* calcium gallium titanium oxide CaGa₂TiO₆ (R3): ML-DFT-r2SCAN hole polaron binding 365 meV
* La17Cu2Ge9Pt3Au (C2/m): ML-DFT-r2SCAN volume 28 Å³/atom
* SrCo₂(SbO₄)₂ (R3̄), temperature: 300 K: ML-r2SCAN+U tunnelling percent of conductivity 23
* TiCu2Mo3W3S15 (P-6m2): ML-DFT-HSE06 reflectance below the gap 0.29